ML-r²SCAN predicts that the (La_Se + Se_La) defect complex in LaGaSe₂ in P2₁/m, monoclinic (charge: 0) has a formation energy of a close antisite pair of 6.70 eV.

ML-r²SCAN gives the (Cd_Pt + Pt_Cd) defect complex in L10 CdPt (charge: 0) a formation energy of a close antisite pair of 1.23 eV.

ML-r²SCAN predicts that Cu and Te on each other's sites in Se5Cu2Te in P3m1 (charge: 0) has a formation energy of a close antisite pair of 0.93 eV.

ML-r²SCAN predicts that the (Be_Co + Co_Be) defect complex in Ta₄CoBe in P4/mcc, tetragonal (charge: 0) has a formation energy of a close antisite pair of 0.30 eV.

ML-r²SCAN predicts that the (S_Se + Se_S) defect complex in Mg₈Se₇S in F4̄3m, cubic (charge: 0) has a formation energy of a close antisite pair of 0.02 eV.

ML-r²SCAN predicts that the (B_Si + Si_B) defect complex in B₂SiO₅ in P2₁/c, monoclinic (charge: 0) has a formation energy of a close antisite pair of 1.28 eV.

ML-r²SCAN gives the (Ru_La + La_Ru) defect complex in La₃RuIn in Pm3̄m, cubic (charge: 0) a formation energy of a close antisite pair of 3.61 eV.

ML-r²SCAN predicts that Ni and Nb on each other's sites in NbNi4 in I4/m (charge: 0) has a formation energy of a close antisite pair of 1.53 eV.

ML-r2SCAN+rVV10 gives the (Na_P + P_Na) defect complex in NaCu₂PSe₄ in I4̄2m, tetragonal (charge: 0) a formation energy of a close antisite pair of 2.81 eV.

ML-r2SCAN+U gives Co and H on each other's sites in C12H18Co3N4O18 in P-1 (charge: 0) a formation energy of a close antisite pair of 1.07 eV.

ML-r2SCAN+rVV10 predicts that the (Mn_W + W_Mn) defect complex in Li₂Mn₂Nb₄WO₁₅ in P1, triclinic (charge: 0) has a formation energy of a close antisite pair of 1.30 eV.

ML-r²SCAN gives the (Ca_Pd + Pd_Ca) defect complex in CaScPd₂Ga₂ in P3̄m1, trigonal (charge: 0) a formation energy of a close antisite pair of 2.27 eV.

ML-r²SCAN predicts that the (As_U + U_As) defect complex in U₃As₄ in Cmcm, orthorhombic (charge: 0) has a formation energy of a close antisite pair of 4.41 eV.

ML-r²SCAN gives the (Sn_Ni + Ni_Sn) defect complex in nickel stannate in R3̄, rhombohedral (charge: 0) a formation energy of a close antisite pair of 1.16 eV.

ML-r²SCAN predicts that the (Pd_Fe + Fe_Pd) defect complex in CaFePd₅N₃ in Cmmm, orthorhombic (charge: 0) has a formation energy of a close antisite pair of 0.96 eV.

ML-r²SCAN gives the interchange of one V atom and one Sc atom in Mg₂V₃ScS₈ in C2/m, monoclinic (charge: 0) a formation energy of a close antisite pair of 0.12 eV.

ML-r²SCAN predicts that the (Hf_Pd + Pd_Hf) defect complex in HfTa₂Pd₉ in I4/mmm, tetragonal (charge: 0) has a formation energy of a close antisite pair of 1.72 eV.

ML-r²SCAN predicts that the (Ga_B + B_Ga) defect complex in GaAl₂BN₄ in P2₁, monoclinic (charge: 0) has a formation energy of a close antisite pair of -0.51 eV.

ML-r²SCAN gives the (Li_In + In_Li) defect complex in lithium indium tungstate in P2/c, monoclinic (charge: 0) a formation energy of a close antisite pair of 0.87 eV.

ML-r²SCAN predicts that the (Rh_Ga + Ga_Rh) defect complex in HfRhCuGa in F4̄3m, cubic (charge: 0) has a formation energy of a close antisite pair of 1.07 eV.

ML-r²SCAN predicts that the (Ba_Sr + Sr_Ba) defect complex in Ba₂SrY₂ in P4/mbm, tetragonal (charge: 0) has a formation energy of a close antisite pair of -0.04 eV.

ML-r²SCAN predicts that the (Ca_Cd + Cd_Ca) defect complex in CaCd in Pm3̄m, cubic (charge: 0) has a formation energy of a close antisite pair of 1.49 eV.

ML-r²SCAN predicts that the (Sc_Ni + Ni_Sc) defect complex in ScNi₅ in P6/mmm, hexagonal (charge: 0) has a formation energy of a close antisite pair of 2.28 eV.

ML-r2SCAN+rVV10 gives the (Cu_Ta + Ta_Cu) defect complex in CuTaTe₃ in P2₁/m, monoclinic (charge: 0) a formation energy of a close antisite pair of 1.89 eV.